A fitted model's guesses for materials that may not exist

When CrV2F8 (No. 1) (evaluated at temperature T = 300 K) is calculated with ML-r²SCAN, the lattice thermal conductivity κ_L for 100 nm grains is 5.4 W/(m K).

When Ba2LuOsO6 (No. 225) (evaluated at temperature T = 300 K) is calculated with ML-r²SCAN, the lattice thermal conductivity κ_L for 100 nm grains is 5.6 W/(m K).

When BaIn2Te2S2 (No. 66) (evaluated at temperature T = 300 K) is calculated with ML-r2SCAN+rVV10, the lattice thermal conductivity κ_L for 100 nm grains is 1.07 W/(m K).

We ran ML-r²SCAN on NaPN2 (No. 122) (evaluated at temperature T = 300 K) and found that its lattice thermal conductivity κ_L for 100 nm grains is 10.4 W/(m K).

When Ba2Co(BO3)2 (No. 12) (evaluated at temperature T = 300 K) is calculated with ML-r2SCAN+U, the lattice thermal conductivity κ_L for 100 nm grains is 2.32 W/(m K).

We ran ML-r²SCAN on RbLaW2O8 (C2/m) (at 300 K) and found that its lattice thermal conductivity κ_L for 100 nm grains is 1.91 W/(m K).

We ran ML-r²SCAN on Sr3CuPtO6 (No. 15) (evaluated at temperature T = 300 K) and found that its lattice thermal conductivity κ_L for 100 nm grains is 3.71 W/(m K).

We ran ML-r2SCAN+rVV10 on Sr2BiGaTe5 (No. 36) (evaluated at temperature T = 300 K) and found that its lattice thermal conductivity κ_L for 100 nm grains is 0.79 W/(m K).